## Ti3GaN4 (space group Pm, No. 6)
ML-DFT (r2SCAN) results
formation energy: -1.52 eV/atom

## Si0.951N0.049:H glass (18 at.% H, mass density 2.330 g cm⁻³)
ML-DFT (r2SCAN) results
remark: a learned potential made the glass
dielectric constant κ (static): 15.5

## La2GdOsO6 (space group Pca21)
ML-hybrid DFT (HSE06) results
predicted band gap: 1.73 eV

## Sr3CaNb2O9 (space group P-3m1), (01-12) surface
ML-DFT (r2SCAN) results
ionisation energy: 5.61 eV

## Rh3Sn on an a-ZrO2 substrate
ML-DFT (r2SCAN) results
remark: a learned potential made the glass; this method failed a lab check
effective metal work function: 4.55 eV

## rhombohedral Al2O3(01-12)/chalcopyrite ZnSnSb2(100)
ML-r2SCAN+rVV10 with HSE06 band edges results
valence band step from ZnSnSb2 to Al2O3: -4.17 eV

## Zn3Be4O7 (space group P21), Zn vacancy
ML-r2SCAN with HSE06 band edges results
remark: further charges may be stable
charge-state transition level (+/0) referenced to the VBM: 0.68 eV

## ZrH on ZnS(001)
ML-DFT (r2SCAN) results
specific interface energy γ_i: -1.01 J m-2

## Pbam Y4C5(100) on P-3m1 SrZn2As2(0001)
ML-r2SCAN+rVV10 with HSE06 band edges results
remark: this method failed a lab check
electron injection barrier: 0.52 eV

## La-Hf-Si-O-N glass (cation ratio La:Hf:Si = 50:37:13, N/(N+O) = 0.06)
ML-r2SCAN+rVV10 results
remark: a learned potential made the glass
Young's modulus (Y): 97 GPa

## HgNa2K2Sb2 (space group P4_2/mbc, No. 135), (110) surface plane, from the bulk band edges
ML-hybrid DFT (HSE06) results
ionisation energy: 3.08 eV

## In–Sb–P–Se glass (22 at.% In, 26 at.% Sb, 4 at.% P and 48 at.% Se)
ML-r2SCAN+rVV10 results
remark: a learned potential made the glass
gravimetric density: 5.50 g/cc

## Re4OsC (space group R-3m)
ML-DFT (r2SCAN) results
predicted band gap: 0.00 eV

## arsenopyrite-type IrN2
ML-DFT (r2SCAN) results
static k value: 18.5

## TbIr2Ge2 (space group I4/mmm)
ML-DFT (r2SCAN) results
room-temperature resistivity: 25.2 μΩ-cm

## Fe–Si–B–Te glass (68 at.% Fe, 12 at.% Si, 8 at.% B and 12 at.% Te)
ML-DFT (r2SCAN) results
remark: a learned potential made the glass
gravimetric density: 6.97 g/cc

## junction between LaAl0.5Sc0.5O3 and KNbO3 on K0.5Ag0.5NbO3(001)
an ML model of a dielectric-dependent hybrid + spin-orbit coupling results
remark: this method failed a lab check
valence band step from KNbO3 to LaAl0.5Sc0.5O3: -0.11 eV

## crystalline Hf3NbC4 on an a-Al2O3 substrate, interfacial oxygen 2 nm⁻²
ML-DFT (r2SCAN) results
remark: a learned potential made the glass; this method failed a lab check
effective metal work function: 5.22 eV

## Sc2W3O12 (space group Pbcn), Zr on Sc's site
ML-r2SCAN with HSE06 band edges results
remark: further charges may be stable
charge-state transition level (0/−) referenced to the VBM: 5.55 eV

## Al2Pt2Sm (space group I4/mmm, No. 139), (103) surface plane
ML-DFT (r2SCAN) results
electron work function: 3.97 eV

## MnI2 (space group P-3m1), (10-10) surface
ML-r2SCAN+rVV10 results
specific surface energy: 0.25 J m-2

## CaCu9Al4 (space group I4/mcm), (101) surface
ML-DFT (PBEsol) results
specific surface energy: 1.59 J m-2

## single-layer HfSe2/Mg(10-10) interface
ML-r2SCAN+rVV10 results
unrelaxed interfacial cleavage energy: 0.64 J m-2

## junction between GaN and In0.1875Al0.3125Ga0.5N on GaC(0001)
ML-HSE06 + spin-orbit coupling results
remark: this method failed a lab check
valence band step from In0.1875Al0.3125Ga0.5N to GaN: 0.02 eV